Surrogate-model predictions

According to ML-estimated r2SCAN+rVV10, the cubic NdB₆ (111)/hexagonal perovskite Ba₅Nb₄O₁₅ (0001) interface (remark: this method failed a lab check: work of separation) has a work of separation of 1.04 J/m2. According to ML-estimated r2SCAN+rVV10, the hexagonal TaS₂ (0001)/hexagonal Ti₂InN (101̄0) interface has a work of separation of 1.53 J/m2. According to ML-estimated r2SCAN+rVV10, the orthorhombic SrSn (010)/orthorhombic Ca₂SiO₄ (100) interface (remark: this method failed a lab check: work of separation) has a work of separation of 0.98 J/m2. At the ML-estimated r2SCAN+rVV10 level, the orthorhombic SrNbO₃ (010)/cubic Mg₃NF₃ (100) interface (remark: this method failed a lab check: work of separation) shows a work of separation of 2.91 J/m2. According to ML-estimated r2SCAN+rVV10, the YSi (010)/Nb (110) interface (remark: this method has passed no lab check, and failed one on pairs that react) has a work of separation of 2.35 J/m2. According to ML-estimated r2SCAN+rVV10, the cubic ScAs (100)/hexagonal Be (101̄1) interface has a work of separation of 1.4 J/m2. According to ML-estimated r2SCAN+rVV10, the tetragonal TiGa₃ (001)/cementite-type Cr₃C (011) interface has a work of separation of 4.34 J/m2. At the ML-estimated r2SCAN+rVV10 level, Ag(001) on Nb2C(01−12) (anti-CdI2 structure) (remark: this method has passed no lab check, and failed one on pairs that react) shows a work of separation of 2.34 J/m2.